Crystal  Theory  Remark  Separation work [J/m2]
hexagonal PtSn(10-10) on top of hexagonal NbAu2(11-20)  ML-r2SCAN+rVV10  this method failed a lab check  2.45